ML-DFT (r2SCAN) gives KMg(SO₄)F (space group C2/c) a highest LO phonon frequency at Γ of 1227 cm^-1.

ML-r²SCAN+U gives Mn3CdSb4H20 (space group P-1) a highest LO phonon frequency at Γ of 2410 cm^-1.

ML-r²SCAN+rVV10 predicts that TaAg₃Te₄Se (space group P-43m) has a highest LO phonon frequency at Γ of 221 cm^-1.

ML-r²SCAN+U+rVV10 predicts that La₄H₆Mn₂O₆ (space group P2₁/c) has a highest LO phonon frequency at Γ of 1797 cm^-1.

ML-r²SCAN+rVV10 predicts that cesium monoxide (Cs₂O) (space group Pnma) has a highest LO phonon frequency at Γ of 330 cm^-1.

ML-r²SCAN+rVV10 predicts that PrAsS₄ (space group P-1) has a highest LO phonon frequency at Γ of 465 cm^-1.

ML-DFT (r2SCAN) predicts that Ca3(AlO3)P (space group P63/mmc) has a highest LO phonon frequency at Γ of 848 cm^-1.

ML-DFT (r2SCAN) gives Li10PbSi2O10 (space group C2/m) a highest LO phonon frequency at Γ of 996 cm^-1.

ML-DFT (r2SCAN) gives Hf2ZnFeSb2 (space group P-4m2) a highest LO phonon frequency at Γ of 278 cm^-1.

ML-r²SCAN+rVV10 predicts that thallium(I) trithiocarbonate (Tl₂CS₃) (space group C2/c) has a highest LO phonon frequency at Γ of 952 cm^-1.

ML-r²SCAN+rVV10 gives MgLaAlSe₄ (space group I-4) a highest LO phonon frequency at Γ of 395 cm^-1.

ML-r²SCAN+U predicts that Li₇Ca₇Ta₇Fe₂O₃₁ (space group P-1) has a highest LO phonon frequency at Γ of 849 cm^-1.

ML-DFT (r2SCAN) predicts that Ba2ZnSi2O7 (space group P-421m) has a highest LO phonon frequency at Γ of 1030 cm^-1.

ML-r²SCAN+rVV10 gives ordered Na₀.₂₅Cs₀.₇₅H₂ (space group C2/c) a highest LO phonon frequency at Γ of 1711 cm^-1.

ML-DFT (r2SCAN) gives KRbIn2Ru2O9 (space group Cm) a highest LO phonon frequency at Γ of 774 cm^-1.

ML-r²SCAN+rVV10 predicts that CsSbO₂ (space group C2/c) has a highest LO phonon frequency at Γ of 672 cm^-1.

ML-r²SCAN+rVV10 gives C₂H₆ClN₅ (space group P2₁2₁2₁) a highest LO phonon frequency at Γ of 3710 cm^-1.

ML-r²SCAN+rVV10 gives AuAsS4 (space group P63mc) a highest LO phonon frequency at Γ of 437 cm^-1.

ML-DFT (r2SCAN) predicts that Sr₂NbWN₅ (space group Cmc2₁) has a highest LO phonon frequency at Γ of 957 cm^-1.

ML-DFT (r2SCAN) predicts that Ga2SeS2 (space group Imm2) has a highest LO phonon frequency at Γ of 405 cm^-1.

ML-r²SCAN+U gives Ba₂LuFeO₅ (space group Cmc2₁) a highest LO phonon frequency at Γ of 661 cm^-1.

ML-r²SCAN+U gives Na₃ScO₃ (space group P2₁/c) a highest LO phonon frequency at Γ of 727 cm^-1.

ML-r²SCAN+rVV10 gives Cd₃Al₂Te₆ (space group R3) a highest LO phonon frequency at Γ of 329 cm^-1.

ML-DFT (r2SCAN) predicts that La₃FeInS₇ (space group P6₃) has a highest LO phonon frequency at Γ of 365 cm^-1.

ML-r²SCAN+rVV10 gives AuCd2GaTe4 (space group I-42m) a highest LO phonon frequency at Γ of 206 cm^-1.

ML-DFT (r2SCAN) gives YSnO₂F (space group P2₁/m) a highest LO phonon frequency at Γ of 644 cm^-1.

ML-r²SCAN+rVV10 predicts that CaMgNi₂Sn₄O₁₀ (space group P1) has a highest LO phonon frequency at Γ of 683 cm^-1.

ML-r²SCAN+U gives PbVSi₂O₆ (space group P2₁/c) a highest LO phonon frequency at Γ of 1103 cm^-1.

ML-r²SCAN+U gives K2Mo2O3(O2)4·4H2O (space group P-1) a highest LO phonon frequency at Γ of 3629 cm^-1.

ML-r²SCAN+rVV10 predicts that I₂AsP (space group R3m) has a highest LO phonon frequency at Γ of 375 cm^-1.

ML-r²SCAN+U gives Mg(BF₄)F (space group C2/c) a highest LO phonon frequency at Γ of 1205 cm^-1.

ML-r²SCAN+rVV10 predicts that rubidium sulphide (Rb₂S) (space group R-3m) has a highest LO phonon frequency at Γ of 218 cm^-1.